Neural-network predictions.

We ran ML-r²SCAN+U+rVV10 on monoclinic Cr12Ge6O27Cl4F2 (C2) and found that its hole effective mass m_h* is 16.9 m_e.
When orthorhombic CsRb2TaO5 (Immm) is calculated with ML-r2SCAN, the hole effective mass m_h* is 5.5 m_e.
We ran ML-r²SCAN+rVV10 on H39C15N2ClO3 (C2/m) and found that its hole effective mass m_h* is 14.5 m_e.
When orthorhombic CdMoF6 (Fddd) is calculated with ML-r²SCAN+U, the hole effective mass m_h* is 12.0 m_e.
When monoclinic lithium samarium molybdate (P2/c) is calculated with ML-r2SCAN, the hole effective mass m_h* is 3.6 m_e.
When monoclinic FrTl3F6 (P21/c) is calculated with ML-r2SCAN, the hole effective mass m_h* is 2.62 m_e.
When trigonal AgV2AsO8 (P-3m1) is calculated with ML-r2SCAN, the hole effective mass m_h* is 7.3 m_e.
We ran ML-r2SCAN on Na6VH8 (Fm-3m) and found that its hole effective mass m_h* is 20.6 m_e.
We ran ML-r2SCAN on Sr8Hf3Ti9O32 (C2) and found that its hole effective mass m_h* is 3.18 m_e.
When orthorhombic K6OSe2 (Cmce) is calculated with ML-r²SCAN+rVV10, averaged at 300 K, the ⟨m_h*⟩ is 8.3 m_e.
When monoclinic KCoF5 (P21/c) is calculated with ML-r²SCAN+U, the hole effective mass m_h* is 16.8 m_e.
When tetragonal La2MgN2H2 (I4/mmm) is calculated with ML-r²SCAN+rVV10, the hole effective mass m_h* is 0.66 m_e.
When VTeCl (C2/m) is calculated with ML-r²SCAN+rVV10, the hole effective mass m_h* is 2.10 m_e.
We ran ML-r²SCAN+rVV10 on monoclinic RbHfPO5 (C2/m) and found that its hole effective mass m_h* is 4.1 m_e.
We ran ML-r2SCAN on hexagonal Ce10Te2Se3N10 (P63/m) and found that its hole effective mass m_h* is 1.17 m_e.
When orthorhombic strontium metaantimonate (Fddd) is calculated with ML-r2SCAN, the hole effective mass m_h* is 3.9 m_e.
We ran ML-r2SCAN on orthorhombic Nb6V2CrGaO23 (Pnnm) and found that its hole effective mass m_h* is 15.7 m_e.
When Cs2PO2N (Cmcm) is calculated with ML-r2SCAN, the hole effective mass m_h* is 3.14 m_e.
We ran ML-r2SCAN on InWO4 (P-3m1) and found that its hole effective mass m_h* is 3.4 m_e.
We ran ML-r2SCAN on KBa2LiEr2O6 (P1) and found that its hole effective mass m_h* is 2.77 m_e.
We ran ML-r2SCAN on Li8CeS6 (R-3) and found that its hole effective mass m_h* is 2.15 m_e.
We ran ML-r²SCAN+U on tetragonal Rb3Co6Pb2F21 (P4/mbm) and found that its hole effective mass m_h* is 26.7 m_e.
When orthorhombic La2CuNiO5 (Pnma) is calculated with ML-r2SCAN, the hole effective mass m_h* is 1.54 m_e.
We ran ML-r²SCAN+rVV10 on C4H5N2O3P (P21/c) and found that its hole effective mass m_h* is 6.7 m_e.
We ran ML-r2SCAN on trigonal GaSi2O3F5 (P3121) and found that its hole effective mass m_h* is 15.1 m_e.
We ran ML-r2SCAN on orthorhombic PaGeO4Br (Cmce) and found that its hole effective mass m_h* is 1.58 m_e.
We ran ML-r²SCAN+U+rVV10 on rhombohedral Tl2MnSiCl6 (R-3) and found that its hole effective mass m_h* is 1.41 m_e.
When triclinic ZrSiSeO5 (P-1) is calculated with ML-r2SCAN, the hole effective mass m_h* is 2.71 m_e.
We ran ML-r2SCAN on Rb3LuSi3O9 (Pmn21) and found that its hole effective mass m_h* is 11.2 m_e.
When NH4NiCrO4·6H2O (Pmn21) is calculated with ML-r²SCAN+U+rVV10, the hole effective mass m_h* is 16.7 m_e.
We ran ML-r2SCAN on rhombohedral Be6Si7C11 (R3) and found that its hole effective mass m_h* is 0.71 m_e.
We ran ML-r²SCAN+rVV10 on rhombohedral CsInAl2Cl8 (R-3) and found that its hole effective mass m_h* is 7.0 m_e.